Machine-learning estimates for materials that may not exist (not simulated directly)

Within ML-r2SCAN, cubic Zn<sub>7</sub>Ti (Fm-3m, No. 225) is found to have a ν of 0.34.